P4/mmm NbRu(111) on R-3m RbLuSe2(0001)
functional: ML-r2SCAN+rVV10
shortest distance across: 3.54 Å

Y3Ge5 (010)/NbSb2 (10-1) junction
functional: ML-r2SCAN+rVV10
shortest distance across: 2.62 Å